Learned estimates of DFT results.

| Formula | Theory | Remark | Conduction band discontinuity ΔE_c (positive if higher in the insulator) [eV] |
|---|---|---|---|
| amorphous In0.6Si0.4O1.7 on 4H-SiC | ML-r2SCAN with hybrid band edges | a learned potential made the glass; this method failed a lab check | -1.14 |
| amorphous Sm0.7Y0.3O1.5 on GaN | ML-r2SCAN with hybrid band edges | a learned potential made the glass; this method failed a lab check; 4f levels left out | 1.25 |
| Si₀.₈Ga₀.₂O₁.₉ on a Ga₂AsSb substrate | ML-r2SCAN with hybrid band edges | a learned potential made the glass; this method failed a lab check | 3.17 |
| Be₀.₈Si₀.₂O₁.₂ on a 4H-SiC substrate | ML-r2SCAN with hybrid band edges | a learned potential made the glass; this method failed a lab check | 2.21 |
| amorphous Sc0.7Mg0.3O1.35 on Ge | ML-r2SCAN with hybrid band edges | a learned potential made the glass; this method failed a lab check | 2.75 |
| Zr₀.₇Ta₀.₃O₂.₁₅ on a Si₃Ge substrate | ML-r2SCAN with hybrid band edges | a learned potential made the glass; this method failed a lab check | 1.15 |
| Ga₀.₉Nb₀.₁O₁.₆ on a 1L-MoS₂ substrate | ML-r2SCAN with hybrid band edges | a learned potential made the glass; this method failed a lab check | 0.47 |
| Nb₀.₈P₀.₂O₂.₅ on a GaN substrate | ML-r2SCAN with hybrid band edges | a learned potential made the glass; this method failed a lab check | 0.96 |
| B₂Ti₂O₇ on a Si substrate | ML-r2SCAN with hybrid band edges | a learned potential made the glass; this method failed a lab check | 0.65 |
| Y₀.₉Ta₀.₁O₁.₆ on a 1L-MoS₂ substrate | ML-r2SCAN with hybrid band edges | a learned potential made the glass; this method failed a lab check | 3.40 |
| Ta₀.₇B₀.₃O₂.₂ on a GaN substrate | ML-r2SCAN with hybrid band edges | a learned potential made the glass; this method failed a lab check | 1.44 |
| Ho₀.₇Ga₀.₃O₁.₅ on an InP substrate | ML-r2SCAN with hybrid band edges | a learned potential made the glass; this method failed a lab check; 4f levels left out | 1.96 |
| Nd₀.₆Hf₀.₄O₁.₇ on an InSb substrate | ML-r2SCAN with hybrid band edges | a learned potential made the glass; this method failed a lab check; 4f levels left out | 3.18 |
| Si₀.₅Sm₀.₅O₁.₂₇N₀.₃₂ on a GaN substrate | ML-r2SCAN with hybrid band edges | a learned potential made the glass; this method failed a lab check; 4f levels left out | 2.23 |
| Be₀.₆Hf₀.₄O₁.₄ on a Si substrate | ML-r2SCAN with hybrid band edges | a learned potential made the glass; this method failed a lab check | 1.97 |
| Y₀.₇Nb₀.₃O₁.₈ on a GaN substrate | ML-r2SCAN with hybrid band edges | a learned potential made the glass; this method failed a lab check | 1.21 |
| Sc₀.₇Tb₀.₃O₁.₅ on an InGaSb₂ substrate | ML-r2SCAN with hybrid band edges | a learned potential made the glass; this method failed a lab check; 4f levels left out | 2.90 |
| Al₂Ti₂O₇ on a Si substrate | ML-r2SCAN with hybrid band edges | a learned potential made the glass; this method failed a lab check | 0.43 |
| amorphous Si0.6Zr0.4Se1.71N0.19 on 4H-SiC | ML-r2SCAN with hybrid band edges | a learned potential made the glass; this method failed a lab check | 0.69 |
| amorphous Al1O1.09N0.27 on 3C-SiC | ML-r2SCAN with hybrid band edges | a learned potential made the glass; this method failed a lab check | 2.20 |
| SmO₀.₉₁N₀.₃₉ on a 4H-SiC substrate | ML-r2SCAN with hybrid band edges | a learned potential made the glass; this method failed a lab check; 4f levels left out | -0.54 |
| Si₀.₇As₀.₃O₂.₁₅ on a 4H-SiC substrate | ML-r2SCAN with hybrid band edges | a learned potential made the glass; this method failed a lab check | 2.25 |
| Sr₀.₈B₀.₂O₁.₁ on a GaN substrate | ML-r2SCAN with hybrid band edges | a learned potential made the glass; this method failed a lab check | 1.50 |
| Er₀.₆Si₀.₄O₁.₂₄N₀.₃₁ on a 4H-SiC substrate | ML-r2SCAN with hybrid band edges | a learned potential made the glass; this method failed a lab check; 4f levels left out | 1.08 |